# A fitted model's guesses for known or invented materials (not calculations)

We ran ML-r²SCAN on MgZn3S4 (No. 215) and found that its distance to the next valence band is 0.000 eV.

When PbSO3 (No. 11) is calculated with ML-r2SCAN shifted to the HSE06 gap, the birefringence at long wavelengths is 0.045.